Surrogate-model predictions.

ML-r²SCAN+rVV10 with HSE06 band edges predicts that the H interstitial in ZrI2 (P21/m) (at the chemical potential limit most favorable to the defect) (remark: further charges may be stable) has a formation energy (E_F = E_g/2) of 0.70 eV.

ML-r²SCAN predicts that Y4MgRuZn2 (R-3m) has a plasma energy of 3.26 eV.

ML-r²SCAN gives Na2MgMoO4 (Pmn21) a bulk modulus B_0 of 82 GPa.

ML-r²SCAN+rVV10 with HSE06 band edges predicts that I4/mmm Hf3Te2(001) on F-43m ZnTe(110) (remark: this method failed a lab check) has a Schottky barrier to the conduction band of 0.90 eV.

ML-r²SCAN+rVV10 predicts that MgF2(110) with a Cr(110) overlayer (remark: this method failed a lab check) has a W_sep of 0.81 J/m2.

ML-r²SCAN+U+rVV10 predicts that Na4AlBr6F (F-43m) has a hole eff. mass of 4.0 m_0.

ML-HSE06 gives a Zn-site vacancy in ZnGaPS (R3m) (remark: further charges may be stable) a (0/-1) thermodynamic transition level above the valence band edge of 0.45 eV.

ML-r²SCAN with HSE06 band edges gives ErGa2 on top of Ge(100) (remark: this method failed a lab check; 4f levels left out) a Schottky barrier to the conduction band of 0.30 eV.

ML-r²SCAN gives a-Zr19Sb37S44 (remark: a learned potential made the glass) a static relative permittivity of 27.1.

ML-r²SCAN+rVV10 gives amorphous Al77Si11Hf7La5 oxynitride with 16% N (remark: a learned potential made the glass) an E-modulus of 152 GPa.

ML-r²SCAN+rVV10 gives 2L-WCdTeO6 (remark: this method failed a lab check) a work of separation W_sep of 0.555 J/m2.

ML-r²SCAN+rVV10 with HSE06 band edges gives P63/mmc Ru(0001) on P41212 TeO2(101) (remark: this method failed a lab check) a Schottky barrier to the conduction band of 1.81 eV.

ML-r²SCAN+D3 gives a-Ga18Te69Se13 (remark: a learned potential made the glass) a ΔE_f of -0.09 eV atom⁻¹.

ML-r²SCAN+D4 predicts that C8H10FNO4 (C2) has a bulk modulus B_0 of 15.4 GPa.

ML-HSE06 predicts that antisite S on the Cs sublattice in Cs3Sc3Ti2S10 (Cm) (remark: further charges may be stable) has a (+1/0) thermodynamic transition level above the valence band edge of 0.71 eV.

ML-HSE06 predicts that Cl on O's site in Ge(SO4)2 (C2/c) (remark: further charges may be stable) has a (0/-1) thermodynamic transition level above the valence band edge of 3.71 eV.